Estimates, from a fitted model

For each compound: ML-estimated Poisson's ratio; ML-estimated Debye temperature [kelvins]
Ho4Ni13C4, 0.32, 320
Zn2Br2O, 0.30, 188
Co0.85Ni0.15O1.007, 0.32, 513
TmP2, 0.23, 353
FeCoO3, 0.30, 579
PrHo2NbO7, 0.27, 431
CaZn(CO3)2, 0.31, 513
As0.32Bi0.68, 0.30, 149
LaTi3Ir, 0.34, 246
MnCrBi2O7, 0.28, 299
NaAl3Sb2Se2, 0.31, 224
CaFe2As1.69P0.31, 0.31, 274
MnGeP2 (Fm-3m), 0.28, 357
Sr3Si, 0.27, 192
TaPdV, 0.34, 303
CaSc3N, 0.23, 445
Nb2Cr2C3, 0.26, 593
GeBeP2, 0.20, 554
K2BH5, 0.25, 307
Ta0.9Nb0.1C0.93, 0.23, 605
HoBSb2, 0.29, 249
Y3AlAs, 0.22, 329
Sr2Zn2Sb2O, 0.26, 245
BaMnRuS6 (P312), 0.30, 268
Ba0.92Ag4Sb8.37Sn3.63, 0.30, 201
Ho2Sn4CN6 (P21/c), 0.27, 316
DyAlIr4, 0.32, 275
HoAsS4, 0.29, 255
Mg6Mo2N6H, 0.24, 572
FeAsIr, 0.35, 260
Ga0.05B0.95N (F-43m), 0.16, 1545